Formula & Symmetry & Case & Theory & Remark & Result \\
\hline
Ca$_{3}$BN$_{3}$ & P4/mmm & C$_{N}$ & an ML model of the study of a defect (r2SCAN, against HSE06's band edges, with one trapped carrier's self-interaction removed) & further charges may be stable & ΔH$_{f}$ of the defect at E$_{F}$ = E$_{VBM}$ + E$_{g}$/2 in its most favorable growth limit 0.5 eV \\
RuZn$_{2}$AlHf$_{2}$O$_{10}$ & R3c & H$_{i}$ & an ML model of the study of a defect (r2SCAN, against HSE06's band edges) & further charges may be stable & ΔH$_{f}$ of the defect at E$_{F}$ = E$_{VBM}$ + E$_{g}$/2 in its most favorable growth limit 0.0 eV \\
MgAl2O4 & Fd-3m & Mg on Al's site, in the growth that favours it most & ML-r2SCAN with HSE06 band edges & further charges may be stable & ΔH$_{f}$ (E$_{F}$ = E$_{VBM}$ + E$_{g}$/2) -0.3 eV \\
InBe$_{2}$AgSe$_{4}$ & I$\bar{4}$ & Al$_{Be}$ & an ML model of the study of a defect (r2SCAN, against HSE06's band edges) & further charges may be stable & ΔH$_{f}$ of the defect at E$_{F}$ = E$_{VBM}$ + E$_{g}$/2 in its most favorable growth limit 0.3 eV \\
MoYN$_{3}$ & Ama2 & N$_{Mo}$, at the defect's most favorable μ limit & ML-r2SCAN with HSE06 band edges & further charges may be stable & ΔH$_{f}$ (E$_{F}$ = E$_{VBM}$ + E$_{g}$/2) 5.9 eV \\
Zn2Ti2SnO7 & I-4 & Zn on Ti's site, in the growth that favours it most & ML-r2SCAN with HSE06 band edges & further charges may be stable & ΔH$_{f}$ (E$_{F}$ = E$_{VBM}$ + E$_{g}$/2) 0.6 eV \\
SrCN$_{2}$ & R$\bar{3}$m & P$_{N}$, at the defect's most favorable μ limit & ML-r2SCAN with HSE06 band edges & further charges may be stable & ΔH$_{f}$ (E$_{F}$ = E$_{VBM}$ + E$_{g}$/2) 2.1 eV \\
Ga3AlN4 & Pm & V on Al's site & an ML model of the study of a defect (r2SCAN, against HSE06's band edges, with one trapped carrier's self-interaction removed) & further charges may be stable & ΔH$_{f}$ of the defect at E$_{F}$ = E$_{VBM}$ + E$_{g}$/2 in its most favorable growth limit 1.2 eV \\
CdHg$_{2}$Te$_{2}$Se & Cmc2$_{1}$ & H$_{i}$ & an ML model of the study of a defect (r2SCAN+rVV10, against HSE06's band edges) & further charges may be stable & ΔH$_{f}$ of the defect at E$_{F}$ = E$_{VBM}$ + E$_{g}$/2 in its most favorable growth limit 1.1 eV \\
TaZnO$_{3}$F & P$\bar{1}$ & H$_{i}$, at the defect's most favorable μ limit & ML-r2SCAN with HSE06 band edges & further charges may be stable & ΔH$_{f}$ (E$_{F}$ = E$_{VBM}$ + E$_{g}$/2) 0.4 eV \\
YBiTeS$_{2}$ & P2$_{1}$/m & Ba$_{Te}$, at the defect's most favorable μ limit & ML-r2SCAN+rVV10 with HSE06 band edges & further charges may be stable & ΔH$_{f}$ (E$_{F}$ = E$_{VBM}$ + E$_{g}$/2) 2.5 eV \\
ordered Si$_{0.5}$Ge$_{0.5}$P & I$\bar{4}$2d & Mn$_{Ge}$ & an ML model of the study of a defect (r2SCAN, against HSE06's band edges) & further charges may be stable & ΔH$_{f}$ of the defect at E$_{F}$ = E$_{VBM}$ + E$_{g}$/2 in its most favorable growth limit 1.1 eV \\
AlZn$_{2}$AgS$_{4}$ & I$\bar{4}$2m & Pd$_{Ag}$, at the defect's most favorable μ limit & ML-r2SCAN with HSE06 band edges & further charges may be stable & ΔH$_{f}$ (E$_{F}$ = E$_{VBM}$ + E$_{g}$/2) 1.0 eV \\
Li$_{3}$SbSe$_{2}$S$_{2}$ & C2 & W$_{Sb}$, at the defect's most favorable μ limit & ML-r2SCAN+rVV10 with HSE06 band edges & further charges may be stable & ΔH$_{f}$ (E$_{F}$ = E$_{VBM}$ + E$_{g}$/2) 1.2 eV \\
GaNa$_{3}$K$_{6}$Sb$_{4}$ & P6$_{3}$/mmc & Cd$_{Ga}$, at the defect's most favorable μ limit & ML-r2SCAN+rVV10 with HSE06 band edges & further charges may be stable & ΔH$_{f}$ (E$_{F}$ = E$_{VBM}$ + E$_{g}$/2) 0.4 eV \\
MgAg$_{2}$SiS$_{4}$ & Pmn2$_{1}$ & Al$_{Mg}$, at the defect's most favorable μ limit & ML-r2SCAN with HSE06 band edges & further charges may be stable & ΔH$_{f}$ (E$_{F}$ = E$_{VBM}$ + E$_{g}$/2) 0.9 eV \\
NdLaO$_{3}$ & R3c & H$_{i}$ & an ML model of the study of a defect (r2SCAN, against HSE06's band edges) & further charges may be stable & ΔH$_{f}$ of the defect at E$_{F}$ = E$_{VBM}$ + E$_{g}$/2 in its most favorable growth limit 0.8 eV \\
ZnCu$_{2}$SiTe$_{2}$S$_{2}$ & C2 & Al$_{Si}$, at the defect's most favorable μ limit & ML-r2SCAN with HSE06 band edges & further charges may be stable & ΔH$_{f}$ (E$_{F}$ = E$_{VBM}$ + E$_{g}$/2) 0.2 eV \\
Ba3SrSi2 & Ibam & Si vacancy, in the growth that favours it most & ML-r2SCAN with HSE06 band edges & further charges may be stable & ΔH$_{f}$ (E$_{F}$ = E$_{VBM}$ + E$_{g}$/2) 0.2 eV \\
Mg9TiIn6Se20 & I-42d & interstitial Ti, in the growth that favours it most & ML-r2SCAN+rVV10 with HSE06 band edges & further charges may be stable & ΔH$_{f}$ (E$_{F}$ = E$_{VBM}$ + E$_{g}$/2) 1.4 eV \\
PdS & P42/m & interstitial Ni & an ML model of the study of a defect (r2SCAN, against HSE06's band edges) & further charges may be stable & ΔH$_{f}$ of the defect at E$_{F}$ = E$_{VBM}$ + E$_{g}$/2 in its most favorable growth limit 0.4 eV \\
Sr2CoTaO6 & Fm-3m & Au on Ta's site, in the growth that favours it most & ML-r2SCAN with HSE06 band edges & further charges may be stable & ΔH$_{f}$ (E$_{F}$ = E$_{VBM}$ + E$_{g}$/2) 2.0 eV \\
Be2SnGeAs4 & I-4 & Al on Be's site, in the growth that favours it most & ML-r2SCAN with HSE06 band edges & further charges may be stable & ΔH$_{f}$ (E$_{F}$ = E$_{VBM}$ + E$_{g}$/2) 0.4 eV \\
Zr$_{2}$CaSO$_{8}$ & C2 & Zr$_{S}$, at the defect's most favorable μ limit & ML-r2SCAN with HSE06 band edges & further charges may be stable & ΔH$_{f}$ (E$_{F}$ = E$_{VBM}$ + E$_{g}$/2) 1.9 eV \\
Zn$_{3}$TeS$_{2}$ & Cc & Li$_{Zn}$, at the defect's most favorable μ limit & ML-r2SCAN with HSE06 band edges & further charges may be stable & ΔH$_{f}$ (E$_{F}$ = E$_{VBM}$ + E$_{g}$/2) 0.0 eV \\
ordered GaAs$_{0.5}$P$_{0.5}$ & I$\bar{4}$2d & H$_{i}$, at the defect's most favorable μ limit & ML-r2SCAN+rVV10 with HSE06 band edges & further charges may be stable & ΔH$_{f}$ (E$_{F}$ = E$_{VBM}$ + E$_{g}$/2) 2.2 eV \\
high-temperature WLa$_{2}$O$_{6}$ & - & Zr$_{La}$, at the defect's most favorable μ limit & ML-r2SCAN with HSE06 band edges & further charges may be stable & ΔH$_{f}$ (E$_{F}$ = E$_{VBM}$ + E$_{g}$/2) -0.5 eV \\
Ag$_{3}$AsS$_{4}$ & Pmn2$_{1}$ & Cd$_{i}$ & an ML model of the study of a defect (r2SCAN, against HSE06's band edges) & further charges may be stable & ΔH$_{f}$ of the defect at E$_{F}$ = E$_{VBM}$ + E$_{g}$/2 in its most favorable growth limit 2.0 eV \\
Ge(TeO3)2 & P21/c & N on Te's site, in the growth that favours it most & ML-r2SCAN with HSE06 band edges & further charges may be stable & ΔH$_{f}$ (E$_{F}$ = E$_{VBM}$ + E$_{g}$/2) 4.2 eV \\
Sb16Se21S3 & P-1 & Ti on Sb's site & an ML model of the study of a defect (r2SCAN+rVV10, against HSE06's band edges) & further charges may be stable & ΔH$_{f}$ of the defect at E$_{F}$ = E$_{VBM}$ + E$_{g}$/2 in its most favorable growth limit 1.2 eV \\
CuBaF$_{4}$ & I4$_{1}$/a & Cu$_{Ba}$, at the defect's most favorable μ limit & ML-r2SCAN with HSE06 band edges & further charges may be stable & ΔH$_{f}$ (E$_{F}$ = E$_{VBM}$ + E$_{g}$/2) 1.4 eV \\
Ti$_{4}$Lu$_{2}$O$_{11}$ & C2/c & N$_{O}$, at the defect's most favorable μ limit & ML-r2SCAN with HSE06 band edges & further charges may be stable & ΔH$_{f}$ (E$_{F}$ = E$_{VBM}$ + E$_{g}$/2) 2.0 eV \\